{"compound": "BaYLiS₃", "space_group": "Cmcm, no. 63", "system": "at 300 kelvin", "method": "ML-DFT (r2SCAN)", "lattice thermal conductivity without isotope scattering [W m-1 K-1]": 2.96}